Estimates for ideal, clean interfaces

When BaSnO$_3$(100) deposited on Al$_4$C$_3$(0001) is calculated with ML-estimated r²SCAN+rVV10, the interfacial work of separation is 1.81 J/m².
When TbTe(100) deposited on Zr$_3$GeO$_8$(001) is calculated with ML-estimated r²SCAN+rVV10 (remark: this method failed a lab check: work of separation), the interfacial work of separation is 1.33 J/m².
When PrH$_2$(111) deposited on Ag(100) is calculated with ML-estimated r²SCAN+rVV10, the interfacial work of separation is 1.42 J/m².
When RuO$_2$(110) deposited on Pd(100) is calculated with ML-estimated r²SCAN+rVV10, the interfacial work of separation is 2.01 J/m².
We ran ML-estimated r²SCAN+rVV10 on TaC(100) deposited on ThTe(110) and found that its interfacial work of separation is 1.71 J/m².
When ZrTe(11$\bar{2}$0) deposited on body-centered cubic W(110) is calculated with ML-estimated r²SCAN+rVV10, the interfacial work of separation is 2.61 J/m².
When YIr$_2$(110) deposited on Nb$_5$Te$_4$(100) is calculated with ML-estimated r²SCAN+rVV10, the interfacial work of separation is 1.58 J/m².
When Pt(100) deposited on FeNi$_3$(100) is calculated with ML-estimated r²SCAN+rVV10, the interfacial work of separation is 5.33 J/m².
We ran ML-estimated r²SCAN+rVV10 on Fd-3m YNi2(110) on Fd-3m Ge(111) (remark: this method failed a lab check: work of separation) and found that its interfacial work of separation is 3.09 J/m².
We ran ML-estimated r²SCAN+rVV10 on hexagonal C(0001) deposited on monoclinic MoO$_2$(010) and found that its interfacial work of separation is 0.54 J/m².
When ZnSe(110) deposited on SrMg$_2$Bi$_2$(0001) is calculated with ML-estimated r²SCAN+rVV10, the interfacial work of separation is 0.63 J/m².
When Au(100) deposited on Nb$_4$N$_5$(100) is calculated with ML-estimated r²SCAN+rVV10, the interfacial work of separation is 1.98 J/m².
When P63/mmc Mg(0001) on I4/mmm In(101) is calculated with ML-estimated r²SCAN+rVV10, the interfacial work of separation is 1.14 J/m².
When RuAl(110) deposited on Ba$_2$ZnO$_3$(010) is calculated with ML-estimated r²SCAN+rVV10 (remark: this method failed a lab check: work of separation), the interfacial work of separation is 0.83 J/m².
When CoGa(110) deposited on AuI(001) is calculated with ML-estimated r²SCAN+rVV10 (remark: this method failed a lab check: work of separation), the interfacial work of separation is 0.35 J/m².
When W$_2$C(010) deposited on MgV$_2$O$_6$(001) is calculated with ML-estimated r²SCAN+rVV10 (remark: this method failed a lab check: work of separation), the interfacial work of separation is 2.47 J/m².